Values estimated by a neural network for known or invented materials:

With ML-r2SCAN, we obtain for ScMn2Ga4 (I4/mmm) a smallest principal plasma frequency of 3.04 eV. With ML-r²SCAN+U, we obtain for Mn(ReO₄)(OH) (C2/c) a saturation magnetization of 0.025 T. Calculations on Mg₃AcN₃ (P6₃/mmc) with ML-r²SCAN shifted to the HSE06 gap yield an energy at which direct absorption first reaches 10 per micrometre of 3.11 eV. With ML-r²SCAN+rVV10, we obtain for Ba₂Cu₆ZnSb (C2/m) a R(650 nm) of 58.5 %.